# Learned estimates of DFT results (not simulated directly)

## Ba6La4BeSb8P2 [P212121]
ML-r²SCAN results
remark: without LO-TO splitting
maximum zone-center phonon frequency (no LO-TO splitting): 480 cm^-1

## Na2BaMo2O8 [C2/c]
ML-r²SCAN results
remark: without LO-TO splitting
maximum zone-center phonon frequency (no LO-TO splitting): 931 cm^-1

## SrY4Si5O17 [P-6m2]
ML-r²SCAN results
remark: without LO-TO splitting
maximum zone-center phonon frequency (no LO-TO splitting): 1111 cm^-1

## rhombohedral AuW$_{4}$Nb$_{8}$Ti$_{2}$Se$_{26}$ [R3m]
ML-r2SCAN+rVV10 results
remark: without LO-TO splitting
maximum zone-center phonon frequency (no LO-TO splitting): 327 cm^-1

## Cu2CaTiO4 [P2/m]
ML-r2SCAN+U results
remark: without LO-TO splitting
maximum zone-center phonon frequency (no LO-TO splitting): 735 cm^-1

## monoclinic FeK$_{2}$O$_{3}$ [C2/c]
ML-r2SCAN+U results
remark: without LO-TO splitting
maximum zone-center phonon frequency (no LO-TO splitting): 758 cm^-1

## orthorhombic Nb$_{2}$TaKGe$_{3}$O$_{13}$ [Pnma]
ML-r²SCAN results
remark: without LO-TO splitting
maximum zone-center phonon frequency (no LO-TO splitting): 983 cm^-1

## trigonal ZrHfLa$_{2}$Sb$_{2}$O$_{12}$ [P$\bar{3}$1c]
ML-r²SCAN results
remark: without LO-TO splitting
maximum zone-center phonon frequency (no LO-TO splitting): 710 cm^-1

## cubic NbAu$_{3}$Te$_{4}$ [P$\bar{4}$3m]
ML-r2SCAN+rVV10 results
remark: without LO-TO splitting
maximum zone-center phonon frequency (no LO-TO splitting): 225 cm^-1

## monoclinic Zr$_{2}$MgSr$_{3}$O$_{8}$ [C2/c]
ML-r²SCAN results
remark: without LO-TO splitting
maximum zone-center phonon frequency (no LO-TO splitting): 740 cm^-1

## monoclinic MoBi$_{24}$Sb$_{7}$Te$_{48}$ [Cm]
ML-r2SCAN+rVV10 results
remark: without LO-TO splitting
maximum zone-center phonon frequency (no LO-TO splitting): 176 cm^-1

## Pr2Zr2O7 [Fd-3m]
ML-r²SCAN results
remark: without LO-TO splitting
maximum zone-center phonon frequency (no LO-TO splitting): 750 cm^-1

## monoclinic Ra$_{7}$SiHg$_{2}$Se$_{11}$ [C2]
ML-r²SCAN results
remark: without LO-TO splitting
maximum zone-center phonon frequency (no LO-TO splitting): 379 cm^-1

## monoclinic V$_{3}$Br$_{4}$N$_{2}$O$_{9}$ [P2$_{1}$/m]
ML-r2SCAN+U results
remark: without LO-TO splitting
maximum zone-center phonon frequency (no LO-TO splitting): 1480 cm^-1

## monoclinic ZnTa$_{4}$CaO$_{12}$ [C2/m]
ML-r²SCAN results
remark: without LO-TO splitting
maximum zone-center phonon frequency (no LO-TO splitting): 913 cm^-1

## PbIn2Se4 [P-1]
ML-r2SCAN+rVV10 results
remark: without LO-TO splitting
maximum zone-center phonon frequency (no LO-TO splitting): 215 cm^-1

## hexagonal AlCuO$_{2}$ [P6$_{3}$/mmc]
ML-r²SCAN results
remark: without LO-TO splitting
maximum zone-center phonon frequency (no LO-TO splitting): 845 cm^-1

## orthorhombic AlLa$_{3}$Te$_{6}$ [P2$_{1}$2$_{1}$2]
ML-r²SCAN results
remark: without LO-TO splitting
maximum zone-center phonon frequency (no LO-TO splitting): 315 cm^-1

## orthorhombic CrSrO$_{3}$ [Pba2]
ML-r2SCAN+U results
remark: without LO-TO splitting
maximum zone-center phonon frequency (no LO-TO splitting): 775 cm^-1

## tetragonal Co$_{8}$Sr$_{3}$RaSi$_{8}$ [I4/mmm]
ML-r²SCAN results
remark: without LO-TO splitting
maximum zone-center phonon frequency (no LO-TO splitting): 435 cm^-1

## Ca2Sc3O8 [P-1]
ML-r2SCAN+U results
remark: without LO-TO splitting
maximum zone-center phonon frequency (no LO-TO splitting): 845 cm^-1

## rhombohedral BiAg$_{3}$S$_{3}$ [R3c]
ML-r²SCAN results
remark: without LO-TO splitting
maximum zone-center phonon frequency (no LO-TO splitting): 309 cm^-1

## monoclinic Ga$_{4}$GeO$_{8}$ [C2/m]
ML-r²SCAN results
remark: without LO-TO splitting
maximum zone-center phonon frequency (no LO-TO splitting): 814 cm^-1

## monoclinic Mo$_{3}$HfAlO$_{8}$ [P2$_{1}$/m]
ML-r2SCAN+U results
remark: without LO-TO splitting
maximum zone-center phonon frequency (no LO-TO splitting): 781 cm^-1